| Crystal | Functional | Remark | Estimated Tauc gap [eV] |
|---|---|---|---|
| amorphous Sn46Si23Zr17In14 oxide | ML-r2SCAN with HSE06's shift | a learned potential made the glass; this method failed a lab check | 3.43 |
| hafnium zirconium titanium oxynitride glass (Hf₀.₅₁Zr₀.₂₉Ti₀.₂O₁.₆₃₄N₀.₂₄₄) | ML-r2SCAN with HSE06's shift | a learned potential made the glass; this method failed a lab check | 3.67 |
| Te₀.₄₇Sb₀.₄₂Al₀.₁₁ glass | ML-r2SCAN with HSE06's shift | a learned potential made the glass; this method failed a lab check | 0.63 |
| silicon zirconium oxynitride glass (Si₀.₈₁Zr₀.₁₉O₀.₄₉₄N₁.₀₀₄) | ML-r2SCAN with HSE06's shift | a learned potential made the glass; this method failed a lab check | 3.61 |
| Mg₀.₈₇Nb₀.₀₇Pb₀.₀₆O₁.₁ glass | ML-r2SCAN with HSE06's shift | a learned potential made the glass; this method failed a lab check | 4.03 |
| aluminum silicon oxynitride glass (Al₀.₅₃Si₀.₄₇O₁.₄₄N₀.₁₉₆) | ML-r2SCAN with HSE06's shift | a learned potential made the glass; this method failed a lab check | 5.82 |
| amorphous P73Si27 oxynitride with 11% N | ML-r2SCAN with HSE06's shift | a learned potential made the glass; this method failed a lab check | 6.62 |
| Se₀.₄₅Sn₀.₃₂In₀.₂₃ glass | ML-r2SCAN with HSE06's shift | a learned potential made the glass; this method failed a lab check | 0.50 |
| amorphous Si62Mg25Zr13 oxynitride with 35% N | ML-r2SCAN with HSE06's shift | a learned potential made the glass; this method failed a lab check | 4.15 |
| Zr₀.₈₂Ba₀.₁Al₀.₀₈O₁.₈₆ glass | ML-r2SCAN with HSE06's shift | a learned potential made the glass; this method failed a lab check | 5.20 |
| Ta₀.₆₅Ba₀.₃₅O₁.₉₈ glass | ML-r2SCAN with HSE06's shift | a learned potential made the glass; this method failed a lab check | 5.07 |
| As₀.₅₅Ba₀.₂₈Sb₀.₁₇ glass | ML-r2SCAN with HSE06's shift | a learned potential made the glass; this method failed a lab check | 1.29 |
| Te₀.₅₃S₀.₄In₀.₀₇ glass | ML-r2SCAN with HSE06's shift | a learned potential made the glass; this method failed a lab check | 0.64 |
| Ge₀.₅₅Sb₀.₂₆Se₀.₁₉ glass | ML-r2SCAN with HSE06's shift | a learned potential made the glass; this method failed a lab check | 0.30 |
| silicon aluminum strontium oxynitride glass (Si₀.₅₈Al₀.₃₃Sr₀.₀₉O₀.₅₀₆N₀.₈₂₆) | ML-r2SCAN with HSE06's shift | a learned potential made the glass; this method failed a lab check | 4.77 |
| Se₀.₃₉As₀.₃₆Ag₀.₂₅ glass | ML-r2SCAN with HSE06's shift | a learned potential made the glass; this method failed a lab check | 0.74 |
| Si₀.₇₁B₀.₂₉O₁.₈₆ glass | ML-r2SCAN with HSE06's shift | a learned potential made the glass; this method failed a lab check | 8.22 |
| As₀.₃₇Te₀.₃₆Sb₀.₂₇ glass | ML-r2SCAN with HSE06's shift | a learned potential made the glass; this method failed a lab check | 0.53 |
| Hf₀.₆₁La₀.₃Zr₀.₀₉O₁.₈₅ glass | ML-r2SCAN with HSE06's shift | a learned potential made the glass; this method failed a lab check | 5.41 |
| Sb₀.₆Zr₀.₁₆Si₀.₁₄As₀.₁ glass | ML-r2SCAN with HSE06's shift | a learned potential made the glass; this method failed a lab check | 0.75 |
| amorphous Si7Ge5Te81Se7 | ML-r2SCAN with HSE06's shift | a learned potential made the glass; this method failed a lab check | 0.64 |
| As₀.₇Sb₀.₁₁Si₀.₁₁S₀.₀₈ glass | ML-r2SCAN with HSE06's shift | a learned potential made the glass; this method failed a lab check | 0.77 |
| non-crystalline Ba₀.₆₉As₀.₃₁ | ML-r2SCAN with HSE06's shift | a learned potential made the glass; this method failed a lab check | 1.79 |
| amorphous Hf57Si43 oxide | ML-r2SCAN with HSE06's shift | a learned potential made the glass; this method failed a lab check | 5.88 |
| Ta₀.₅₈Zr₀.₂₁Na₀.₂₁O₁.₉₈ glass | ML-r2SCAN with HSE06's shift | a learned potential made the glass; this method failed a lab check | 4.78 |
| Si₀.₆₄Al₀.₂B₀.₁₆O₁.₈₂ glass | ML-r2SCAN with HSE06's shift | a learned potential made the glass; this method failed a lab check | 7.17 |
| Se₀.₅₈As₀.₁₉Fe₀.₁₆Ta₀.₀₇ glass | ML-r2SCAN with HSE06's shift | a learned potential made the glass; this method failed a lab check | 1.63 |
| silicon zirconium aluminum boron oxynitride glass (Si₀.₅₄Zr₀.₂₁Al₀.₁₂B₀.₁₃O₁.₂₇₂N₀.₄₀₂) | ML-r2SCAN with HSE06's shift | a learned potential made the glass; this method failed a lab check | 4.31 |
| Bi₀.₄₉Ti₀.₂₉Mg₀.₂₂O₁.₅₄ glass | ML-r2SCAN with HSE06's shift | a learned potential made the glass; this method failed a lab check | 3.59 |
| Al₀.₆₉Nb₀.₃₁O₁.₈₁ glass | ML-r2SCAN with HSE06's shift | a learned potential made the glass; this method failed a lab check | 4.41 |
| amorphous Co89Al11 oxide | ML-r2SCAN with HSE06's shift | a learned potential made the glass; this method failed a lab check | 3.68 |
| silicon zirconium oxynitride glass (Si₀.₉₁Zr₀.₀₉O₀.₉₁₈N₀.₇₂₁) | ML-r2SCAN with HSE06's shift | a learned potential made the glass; this method failed a lab check | 3.96 |